About these data: all values are estimated by a machine-learned model of the named method and are neither calculated nor measured. Some random noise has been added.

ML-estimated HSE06 predicts the binding energy E$_{b}$ (energy released on pairing) for neutral defects for the arsenic–scandium complex (As$_{W}$–Sc$_{i}$) in 2H-tungsten(IV) sulfide (P6$_{3}$/mmc, #194) to be 1.7 eV.
System: interstitial Fe adjacent to a La-on-Ce substitution in ceria (CeO2) (Fm-3m); functional: ML-estimated HSE06; pairing energy for neutral pair from neutral constituents (positive if bound): about 0.97 eV.
We consider the H_{O}-Mo_{i} complex in ceria (CeO2) (Fm-3m), for which the ML-estimated HSE06 binding energy (neutral pair from neutral constituents, energy cost of separating the pair) is 1.80 eV.
Q: What is the ML-estimated HSE06 pair dissociation energy (energy needed to split the neutral pair into isolated neutral defects) for 1L-WS2 with antimony occupying one S site sitting right next to an adsorbed sodium atom? A: 1.9 eV.
We report the ML-estimated HSE06 neutral binding energy (referenced to the two isolated neutral defects, positive if pairing is favoured) for strontium substituting for Mo paired with the Se vacancy at nearest-neighbour distance in 1L-MoSe2 as 2.52 eV.
Here the E_b for neutral defects (positive means attraction) for a Mn atom occupying an In lattice site adjacent to vanadium in an interstitial position in ZB InP is given by ML-estimated HSE06 as 1.7 eV.
Note that the ML-estimated HSE06 complex binding energy for neutral defects (energy cost of separating the pair) for the N–Bi complex (NO–BiZr) in monoclinic zirconium oxide is about 3.2 eV.
Density functional theory with ML-estimated HSE06 puts the Eb (isolated defects minus complex) for neutral pair from neutral constituents for Pd on Zn's site next to interstitial B in zinc-blende ZnS (F-43m) at 3.87 eV.
Result for the Si-In pair (SiAl–InAl) in alpha-alumina, ML-estimated HSE06 level, binding energy (positive if they attract) (between neutral defects): 1.1 eV.
[ML-estimated HSE06] The pair binding energy (isolated defects minus complex) for neutral defects for interstitial Pt next to a Sb-on-O substitution in rhombohedral LAO is 3.91 eV.
For the Se-Cr pair (Se_C–Cr_Si) in 4H-SiC (P63mc, No. 186), the pair binding energy for neutral defects (positive if bound) expected from ML-estimated HSE06 is 2.7 eV.
The table lists the ML-estimated HSE06 pairing energy (isolated defects minus complex) for neutral pair from neutral constituents for Te on As's site next to Zn on B's site in cubic BAs as 1.7 eV.
With exchange and correlation described by ML-estimated HSE06, the Eb for neutral pair from neutral constituents (positive = bound) for Au_i–Au_Zr in baddeleyite (ZrO2) is 1.7 eV.
Checked the ML-estimated HSE06 pair binding energy (neutral pair from neutral constituents, isolated defects minus complex) for the zinc–boron complex (Zn_Al–Bᵢ) in alpha-Al₂O₃ and got 7.68 eV.
Q: What is the ML-estimated HSE06 complex binding energy for neutral defects (isolated defects minus complex) for vanadium in an interstitial position neighboring a fluorine-on-oxygen substitution in alpha-quartz silica (P3221, no. 154)? A: 0.07 eV.
Here the binding energy Eb (energy cost of separating the pair) for neutral pair from neutral constituents for a H–W defect pair (H(i)–W(Zn)) in zinc-blende ZnS is given by ML-estimated HSE06 as 2.33 eV.
With exchange and correlation described by ML-estimated HSE06, the association energy for neutral defects (positive = bound) for the platinum–tungsten complex (Ptᵢ–W_Al) in alpha-aluminum(III) oxide is 2.8 eV.
ML-estimated HSE06 E_bind (neutral defects, positive if bound) for a defect pair of a scandium interstitial defect and a zirconium interstitial defect in α-quartz germanium oxide: 1.4 eV.
